These calculated values have been blurred a little, so none is exact

4H-SiC [P63mc], S on C's site next to interstitial H
functional: approximate HSE06
association energy (positive if bound) for neutral defects: 2.81 eV

hafnium zirconate [Pc], F_O-Si_Hf pair, alloy with ordered site occupancy
functional: approximate HSE06
(+/−) level relative to the valence band maximum: 4.91 eV

zinc-blende InP [F-43m], Mg on In's site next to O on P's site
functional: approximate HSE06
association energy (positive if bound) for neutral defects: 2.12 eV

boron nitride [F-43m], O_N-V_N pair
functional: approximate HSE06
remark: O_N–v_N can rearrange into a lower defect
(2+/0) level relative to the valence band maximum: 2.73 eV